tetragonal MgBe$_{7}$Cd$_{8}$Sn$_{16}$P$_{32}$ (P$\bar{4}$) was studied in ML-r²SCAN+rVV10, where its static permittivity equals 12.4.
Within ML-r²SCAN+rVV10, with PBEsol+U's ε∞, monoclinic K$_{2}$LiBS$_{3}$ (C2) is found to have a static permittivity of 7.4.
CsNb2SbSe10 (Pc) was studied in ML-HSEsol, where its static permittivity equals 11.5.
orthorhombic Ba$_{32}$Te$_{7}$As$_{16}$Se (P222) was studied in ML-r²SCANh, where its static permittivity equals 17.8.
Within ML-r²SCAN+U, with HSE06's ε∞, orthorhombic BaV$_{4}$O$_{10}$ (C222$_{1}$) is found to have a static permittivity of 15.4.
Within ML-r²SCAN+U and HSE06, HfZr2Pb2O8 (Cm) is found to have a static permittivity of 60.0.
LiV2O4 (I41/a) was studied in ML-PBEsol+U, where its static permittivity equals 16.6.
rhombohedral H$_{21}$C$_{14}$N$_{33}$ (R3) was studied in ML-DFT-r2SCAN, where its static permittivity equals 3.98.
Within ML-r²SCAN and r²SCAN+rVV10, trigonal TlPb$_{2}$Br$_{5}$ (P31m) is found to have a static permittivity of 23.2.
Within ML-DFT-HSE06, orthorhombic ZnPt$_{3}$S$_{6}$ (Cmmm) is found to have a static permittivity of 15.3.
orthorhombic Li$_{2}$UO$_{4}$ (Pbam) was studied in ML-DFT-r2SCAN, where its static permittivity equals 15.0.
In3CuO6 (P-1) was studied in ML-r²SCAN and HSE06, where its static permittivity equals 13.8.
tetragonal Ba$_{2}$ZnHgO$_{4}$ (P4/mmm) was studied in ML-r²SCAN and HSE06, where its static permittivity equals 14.6.
Within ML-DFT-r2SCAN, triclinic CsNH$_{2}$ (P1) is found to have a static permittivity of 8.3.
Within ML-DFT-HSE06, orthorhombic Pr$_{3}$RuO$_{7}$ (Amm2) is found to have a static permittivity of 25.8.
Within ML-DFT-r2SCAN, orthorhombic LiGaSeO$_{3}$ (P2$_{1}$2$_{1}$2$_{1}$) is found to have a static permittivity of 7.3.